Throughout this document, values are a machine-learned model's estimates of what the named functional would produce, not calculations or measurements. Some random noise has been added.

Our ML-r2SCAN estimate of the separation energy per unit area (after relaxation, impurity kept on the side that minimizes the energy) for a film of Cd(0001) on Ti2N(110) (anti-rutile structure) with 1.57 ML of H at the interface (remark: not checked against measurements) is about 0.58 J/m2.
For the RuAl(110)/rhenium diboride-type ReB2(11-20) interface with O at an areal density of 6.7 nm^-2 (remark: not checked against measurements), we find the ML-r2SCAN work of separation (relaxed, with the impurity staying on whichever surface gives the lower energy) to be 2.8 J/m2.
Result for the Fe(110)/ZrO2(001) (baddeleyite structure) interface after the addition of Ti impurities at 7.5e14 cm⁻² (remark: not checked against measurements), ML-r2SCAN level, relaxed interfacial work of separation: 1.4 J/m2.
With ML-r2SCAN+rVV10, the interfacial work of separation (both surfaces relaxed, impurity retained by the one that binds it more strongly) for the Pd(001)-on-Si3N4(0001) (β-silicon nitride structure) interface carrying 9.3 atoms of H per square nanometre (remark: this method failed its lab check) is 1.7 J/m2.
If you need the relaxed work of separation for a layer of Ag(111) on a substrate of rutile-type OsO2(101) with H at a dose of 1.2e15 cm^-2 sandwiched between them (remark: not checked against measurements), ML-r2SCAN gives about 0.4 J/m2.
ML-r2SCAN | a layer of AgMg(110) on a substrate of Mg-ended aluminium diboride-type MgB2(0001) with 13.4 atoms/nm² of O sandwiched between them (remark: not checked against measurements) | impurity-modified work of separation | 3.4 J/m²
For the Re(0001)/VB(111) (CrB structure) interface after the addition of 10.5 atoms of H per square nanometre (remark: not checked against measurements), ML-r2SCAN gives the relaxed work of separation (cost per unit area of detaching the film, with the impurity on the more favourable face) as 3.2 J/m2.
In the ML-r2SCAN+rVV10 description of Sr(111) deposited over Cl at a dose of 1.2e15 cm^-2 on CuAl2-type W2B(101) (remark: this method has passed no lab check, and failed one on pairs that react), the impurity-modified work of separation is 1.3 J/m2.
Turning to the Os(0001)/Nb2O5(110) (B-type pentoxide structure) junction incorporating 2.7e14 B atoms per square centimetre (remark: this method failed a lab check: a work of adhesion's change between two substrates), the ML-r2SCAN+rVV10 film-substrate work of separation (including relaxation, with the impurity remaining on the surface where it is more stable) amounts to 1.7 J/m2.
In this work, the relaxed work of separation for Nb-ended NbB2(0001) (aluminium diboride structure) covered first with 1/4 ML of Cr and then with Cu(111) (remark: not checked against measurements) at the ML-r2SCAN level is 3.2 J/m2.
The ML-r2SCAN functional places the work of separation for an interface holding 7.8 atoms of Cr per square nanometre between Cr(110) and WB(112) (α-MoB structure) (remark: not checked against measurements) at 3.7 J/m2.
